# Machine-learning estimates for known or invented materials (not simulated directly)

Ba$_2$ThPd$_3$ [Immm] by ML-r2SCAN meta-GGA → imaginary dielectric function ε$_2$ (interband only) at 1.5 eV 14.6